crystal; space group; functional; average electron effective mass [m_e]
SiPO4; C2/m, no. 12; ML-r²SCAN+U; 0.94
EuIrH9; P63/mmc; ML-r2SCAN; 0.82
BaAgPdF6; P1, no. 1; ML-r2SCAN; 7.4
AgInHfS4; P4122, no. 91; ML-r²SCAN+rVV10; 0.31
Ta2Cu2W2S7O7; P-1, no. 2; ML-r²SCAN+rVV10; 2.10
Rb8Zn2Si3Ge9Te22; P21/c, no. 14; ML-r²SCAN+rVV10; 0.85
BaZn6Ge2S8; Pbcm; ML-r2SCAN; 0.63
Sr2YTaO6; P21/c, no. 14; ML-r2SCAN; 0.82